Surrogate-model predictions

At the ML-r²SCAN+rVV10 level, the zirconium monogermanide (001)/zinc telluride (110) interface (remark: this method failed a lab check: work of separation) shows an ideal work of separation (W_sep) of 0.77 J m⁻².
According to ML-r²SCAN+rVV10, the niobium phosphide (103)/chrome carbide (001) interface has an ideal work of separation (W_sep) of 3.75 J m⁻².
According to ML-r²SCAN+rVV10, the Ba2ZnN2(001)/Ca4Sb2O(001) interface has an ideal work of separation (W_sep) of 0.67 J m⁻².
According to ML-r²SCAN+rVV10, the Mo3B2(100)/OsAl2(001) interface (remark: this method failed a lab check: work of separation) has an ideal work of separation (W_sep) of 4.38 J m⁻².
According to ML-r²SCAN+rVV10, Zr(0001) on V-ended V2AlC(0001) (211 MAX structure) (remark: this method has passed no lab check, and failed one on pairs that react) has a separation work of 4.36 J m⁻².
According to ML-r²SCAN+rVV10, the indium(101)/Cu3Au(110) interface has an ideal work of separation (W_sep) of 2.21 J m⁻².
At the ML-r²SCAN+rVV10 level, the magnesium iodide (0001)/K2HgO2(110) interface shows an ideal work of separation (W_sep) of 0.21 J m⁻².
According to ML-r²SCAN+rVV10, the scandium monosulfide (100)/palladium silicide (11-21) interface has an ideal work of separation (W_sep) of 1.68 J m⁻².